Machine-learning estimates, not calculations

CdO(100) (Fm-3m) on top of GdTaO4(001) (P2/c); ML-predicted r²SCAN+rVV10; interfacial work of separation 1.06 J m⁻²
PtSb(10-11) (P6_3/mmc) on top of Pt2Ge(10-10) (P-62m); ML-predicted r²SCAN+rVV10; interfacial work of separation 2.49 J m⁻²